Estimates, from a fitted model

# ML-estimated hardness [GPa]; ML-estimated atomic volume Ω [Å³]
Pt0.93Rh0.07 (No. 225) | 0.83 15.0
Dy6NiTe2 | 2.84 26
Pt0.99Pd0.06Br0.02Se2 | 1.47 20
Fe1.9Dy0.1MoO4 | 6.4 11.3
SnAlTe (No. 15) | 1.54 30
Sr2HoAsPb3O12 | 5.1 14.2
Ti0.82O0.1Al0.98Sc0.1 | 5.0 15.9
Sn5TiMg12Ge2 | 3.38 23
Sb2Pd3 | 3.01 18.1
Lu3C | 2.99 23
Bi1.69Si0.31Pt | 3.75 24
Rb4Si2NiO7 | 3.77 17.3
BiCuSrS3 | 1.58 23
Si0.999Cu0.001 | 10.4 20
Pd1.81Mn0.19Si | 4.90 14.3
FeSnZr2 | 6.1 19.2
Y6HfO11 | 9.2 14.0
Sn0.8Ge0.2 | 2.28 30
Ru2HoGe2 | 4.93 17.4
Ta2.4Nb0.6B4 | 27.0 10.3
ZnNbTaZrHfC5 | 17.7 11.9
Mn2.51Cu0.15Rh5B2 | 6.6 12.2
MnFeY | 4.54 17.8
CsTeTi2 | 2.07 31
Ta3Ir2 | 10.0 16.4
PtNiCoYb | 3.28 15.2
Ti2Ni0.73Bi0.27Hg | 4.87 17.1
SiRh2 | 8.2 13.1
Zr3Si | 9.5 20
DyRh8Si2Sn3Zr3 | 9.2 16.7
MnB12 | 30.4 7.2
Hf0.7Nb0.3N1.06 | 20.6 11.2